These notes report only estimates from a machine-learned model of what the named methods would give, not calculations or measurements. Some random noise has been added.

Method: ML-estimated r2SCAN meta-GGA; property: relaxed separation energy per unit area; structure: NaCl(001) coated with Cr(110), with 9.7 oxygen atoms per square nanometre at the boundary (remark: not checked against measurements); value: 0.0 J/m^2.
In this work, the trap binding energy (last interstitial only, all species neutral, positive if trapped) for the defect in silicon-I made by adding a single oxygen interstitial to the dopant-decorated vacancy C4V at the ML-estimated HSE06 hybrid DFT level is 0.1 eV.
Using ML-estimated HSE06 hybrid DFT, we find that the binding energy Eb for neutral defects (energy cost of separating the pair) for yttrium incorporated on the molybdenum sublattice adjacent to the molybdenum vacancy (Y(Mo)–V(Mo)) in 2H-molybdenum(IV) sulfide is 0.5 eV.
The table lists the ML-estimated HSE06 hybrid DFT pair binding energy (neutral pair from neutral constituents, energy cost of separating the pair) for an iron interstitial defect complexed with a substitutional yttrium dopant (Feᵢ–Y(Ge)) in α-germanium as 2.0 eV.
In ML-estimated HSE06 hybrid DFT, the E_b (energy cost of separating the pair) for neutral pair from neutral constituents associated with C on Ge's site next to interstitial Ni in zinc-blende SiGe (F-43m, an ordered alloy) is 0.4 eV.
Within ML-estimated HSE06 hybrid DFT, the interstitial detachment energy (cost of moving the added interstitial far from the cluster, all species neutral) for one platinum atom in an interstitial position added to a vacant site bordered by two Se in substitutional positions in diamond cubic Si (Fd-3m) comes to 2.89 eV.
Result for Zn on B's site next to interstitial Mn in zinc-blende BAs, ML-estimated HSE06 hybrid DFT level, binding energy (positive if they attract) (between neutral defects): 2.2 eV.
The best-site segregation energy (interface minus semiconductor interior) that ML-estimated r2SCAN meta-GGA assigns to phosphorus at a site normally held by Si where a-Ga0.9Al0.1O1.5 meets Si(100) (remark: an idealized interface; a learned potential made the glass) is -1.0 eV.
Q: What is the ML-estimated HSE06 hybrid DFT total binding energy (fully separated minus clustered, neutral charge states throughout) for a single AlZn2V defect in diamond-cubic germanium (Fd-3m)? A: 2.5 eV.
The ML-estimated HSE06 hybrid DFT result for the binding energy (positive if they attract) (between neutral defects) of a complex of Sr replacing Ga and Ba replacing Ga in zinc-blende GaSb is 1.1 eV.
As for the W_i defect at the buried interface of ZrSi-covered Ge(100) (remark: an idealized interface), the best-site segregation energy with ML-estimated r2SCAN meta-GGA comes out at -4.5 eV.
The ML-estimated r²SCAN+rVV10 functional places the film-substrate work of separation (including relaxation, with the impurity remaining on the surface where it is more stable) for an overlayer of Na(110) on C54-type TiSi2(001) with 5.1 fluorine atoms per square nanometre at the buried interface (remark: this method has passed no lab check, and failed one on pairs that react) at about 1.16 J/m^2.
Applied to the Nb(110)/Si-terminated La2SiO5(010) boundary decorated with carbon at an areal density of 6.5 nm^-2 (remark: this method failed a lab check: a work of adhesion's change between two substrates), ML-estimated r²SCAN+rVV10 gives the relaxed work of separation (cost per unit area of detaching the film, with the impurity on the more favourable face) as about 1.6 J/m^2.
For the 1NN complex of fluorine occupying one Se site with a vacancy on the Mo sublattice in 1L MoSe2 (remark: all defects neutral), ML-estimated HSE06 hybrid DFT gives the pair binding energy as 2.2 eV.
With the ML-estimated r2SCAN meta-GGA functional, the interfacial segregation energy (energy at the preferred interface site, taking the semiconductor interior as zero) for an interface between Ni2Si and SiGe(100) containing gallium on the Si sublattice (remark: an idealized interface) works out to -0.55 eV.
In ML-estimated r²SCAN+rVV10, the interfacial work of separation associated with the Au(001)/MgGa2O4(001) stack with aluminum at 5.8 atoms per nm² between the layers (remark: this method failed a lab check: a work of adhesion's change between two substrates) is 1.2 J/m^2.
Applied to an interface between Cu and Ge(110) containing phosphorus substituting for Ge (remark: an idealized interface), ML-estimated r2SCAN meta-GGA gives the segregation energy (dopant energy at the best interface site minus that inside the semiconductor) as -1.37 eV.
ML-estimated HSE06 hybrid DFT interstitial binding energy (relative to the existing neutral cluster and a distant neutral interstitial, positive if bound) for one chlorine atom in an interstitial position attached to a vacancy decorated with four In on adjacent substitutional sites in diamond cubic Si (Fd-3m): 4.00 eV.
